Approximate values from a learned model for known or invented materials.

formula; symmetry; system; method; remark; result
cadmium germanium phosphide; Pna2₁; interstitial selenium atom; an ML model of the study of a defect (r2SCAN, against HSE06's band edges); further charges may be stable; defect formation enthalpy at mid-gap EF under the growth conditions most favourable to the defect 2.71 eV
9R-barium metasilicate; -; nitrogen dopant on an oxygen site, growth conditions most conducive to defect formation; ML-r2SCAN with HSE06 band edges; further charges may be stable; midgap formation energy 1.16 eV
GaNaTe₂; I4̄2d; interstitial hydrogen atom; an ML model of the study of a defect (r2SCAN+rVV10, against HSE06's band edges); further charges may be stable; defect formation enthalpy at mid-gap EF under the growth conditions most favourable to the defect 1.69 eV
Ca₂O₄Ti; P4₃22; oxygen antisite on the calcium site; an ML model of the study of a defect (r2SCAN, against HSE06's band edges); further charges may be stable; defect formation enthalpy at mid-gap EF under the growth conditions most favourable to the defect 2.71 eV